Within ML-r2SCAN+rVV10, monoclinic In2OTe2 in Cc, No. 9 (temperature: 300) is found to have a mean lattice thermal conductivity with one isotope of each element at 300 K by the Boltzmann equation in r2SCAN of 2.17 W/(m K).

Within ML-r²SCAN, Cu2InAlS4 in I-42m (temperature: 300) is found to have a mean lattice thermal conductivity with one isotope of each element at 300 K by the Boltzmann equation in r2SCAN of 7.0 W/(m K).

tetragonal Ca3Sb6Si2Sn in I-42d, No. 122 (T/K = 300) was studied in ML-r2SCAN+rVV10, where its isotopically pure lattice thermal conductivity equals 0.51 W/(m K).

cubic AlBa2KO4 in P2_13, No. 198 (T/K = 300) was studied in ML-r²SCAN, where its isotopically pure lattice thermal conductivity equals 1.16 W/(m K).

Within ML-r2SCAN+U, triclinic CoHNbO5Zn in P-1, No. 2 (T/K = 300) is found to have an isotopically pure lattice thermal conductivity of 5.1 W/(m K).

orthorhombic Cd3MgO10Se2 in Cmcm, No. 63 was studied in ML-r²SCAN, where its mean lattice thermal conductivity with one isotope of each element at 300 K by the Boltzmann equation in r2SCAN equals 1.62 W/(m K).

triclinic Ge6Hf9O32Sn in P-1, No. 2 (temperature: 300) was studied in ML-r²SCAN, where its mean lattice thermal conductivity with one isotope of each element at 300 K by the Boltzmann equation in r2SCAN equals 7.1 W/(m K).

Within ML-r²SCAN, hexagonal Ba2O3Sn in P6_3/mcm, No. 193 is found to have a mean lattice thermal conductivity with one isotope of each element at 300 K by the Boltzmann equation in r2SCAN of 2.08 W/(m K).

Within ML-r²SCAN, monoclinic Be2Sb3Se9SrY in Cc, No. 9 is found to have a mean lattice thermal conductivity with one isotope of each element at 300 K by the Boltzmann equation in r2SCAN of 0.53 W/(m K).

Within ML-r2SCAN+rVV10, hexagonal OS2Sc2 in P6_3/mmc, No. 194 (temperature: 300) is found to have a mean lattice thermal conductivity with one isotope of each element at 300 K by the Boltzmann equation in r2SCAN of 10.4 W/(m K).

hexagonal Ca2CuMg2P3 in P6_3/mmc, No. 194 (T/K = 300) was studied in ML-r²SCAN, where its isotopically pure lattice thermal conductivity equals 5.2 W/(m K).

Within ML-r²SCAN, monoclinic BrOTl3 in P2/m, No. 10 (T/K = 300) is found to have an isotopically pure lattice thermal conductivity of 0.54 W/(m K).

Within ML-r²SCAN, trigonal AgBr6RhZn in P-31c, No. 163 (T/K = 300) is found to have an isotopically pure lattice thermal conductivity of 0.71 W/(m K).

Ba3TeO6 in P21/c (at 300 K) was studied in ML-r²SCAN, where its isotopically pure lattice thermal conductivity equals 1.00 W/(m K).

monoclinic Gd2O15OsTi5 in C2/c, No. 15 (T/K = 300) was studied in ML-r²SCAN, where its isotopically pure lattice thermal conductivity equals 3.05 W/(m K).

Ga4SiS3 in P63mc (at 300 K) was studied in ML-r2SCAN+rVV10, where its isotopically pure lattice thermal conductivity equals 17.7 W/(m K).

rhombohedral I3OsTe6 in R-3c, No. 167 was studied in ML-r2SCAN+rVV10, where its mean lattice thermal conductivity with one isotope of each element at 300 K by the Boltzmann equation in r2SCAN equals 0.86 W/(m K).

monoclinic BiMo2O10 in P2_1/m, No. 11 (T/K = 300) was studied in ML-r2SCAN+rVV10, where its isotopically pure lattice thermal conductivity equals 1.44 W/(m K).

trigonal Ba3PoSe2 in P-3m1, No. 164 (T/K = 300) was studied in ML-r2SCAN+rVV10, where its isotopically pure lattice thermal conductivity equals 3.6 W/(m K).

Within ML-r2SCAN+U, MnRhAsO6 in P222 (at 300 K) is found to have an isotopically pure lattice thermal conductivity of 12.4 W/(m K).

monoclinic C2O12ReTaU in P2_1/m, No. 11 (T/K = 300) was studied in ML-r²SCAN, where its isotopically pure lattice thermal conductivity equals 2.33 W/(m K).

tetragonal AlCd2S4Tl in I-42m, No. 121 (T/K = 300) was studied in ML-r²SCAN, where its isotopically pure lattice thermal conductivity equals 0.77 W/(m K).

triclinic F2O3Se2 in P-1, No. 2 (T/K = 300) was studied in ML-r2SCAN+rVV10, where its isotopically pure lattice thermal conductivity equals 1.88 W/(m K).

trigonal K3NdO6Sb2 in P-3, No. 147 (T/K = 300) was studied in ML-r²SCAN, where its isotopically pure lattice thermal conductivity equals 1.35 W/(m K).